ScCu contact to AlAs(001) | ML-r2SCAN with HSE06 band edges (remark: this method failed a lab check) | electron barrier: 0.49 eV
PbBSbO₆ (space group P3̄1c, no. 163) | ML-DFT (r2SCAN) | static permittivity: 14.3
junction between β-(Al₀.₃₇₅Ga₀.₆₂₅)₂O₃ and β-(In₀.₁₂₅Ga₀.₈₇₅)₂O₃, pseudomorphic on β-Al₁.₂₅Ga₀.₇₅O₃(010) | an ML model of a dielectric-dependent hybrid with spin–orbit coupling (remark: this method failed a lab check) | hole barrier from the first layer into the second: 0.00 eV
CuZn(110) on Ca-ended CaTiO3(010) (orthorhombic perovskite structure) | ML-r2SCAN+rVV10 (remark: this method failed a lab check) | work of separation: 0.89 J/m²
Sc3Pd7Au2 (space group Cmmm) | ML-r2SCAN+rVV10 | plasma frequency: 3.78 eV
monolayer WSe2 on TiSe2 | ML-r2SCAN+rVV10 | unrelaxed work of separation: 0.29 J/m²
Mg2NbN3 (space group C2/m), Nb vacancy, in the growth that favours it most | ML-r2SCAN with HSE06 band edges (remark: further charges may be stable) | formation energy with Fermi level in mid gap: 6.31 eV
ordered Mg₀.₇₅Zn₀.₂₅Te (space group P3m1, no. 156), at 300 K | ML-r2SCAN+rVV10 | isotopically pure lattice thermal conductivity: 9.4 W/(m K)
Zr-Y-Hf-O glass (cation ratio Zr:Y:Hf = 45:29:26) | ML-DFT (r2SCAN) (remark: a learned potential made the glass) | static dielectric constant: 21.5
IrInS₃ (space group Cm, no. 8) | ML-DFT (r2SCAN) | electronic permittivity by r2SCAN: 10.6
Si₃N₄(101̄0) [P6₃/m]/ThOTe(001) [P4/nmm] interface | ML-r2SCAN+rVV10 (remark: this method failed a lab check) | work of separation: 0.55 J/m²
junction between AlAs and In₀.₄₃₇₅Al₀.₁₈₇₅Ga₀.₃₇₅As, pseudomorphic on AlAs₀.₅P₀.₅(001) | ML-HSE06 with spin–orbit coupling (remark: this method failed a lab check) | electron barrier from the first layer into the second: -0.09 eV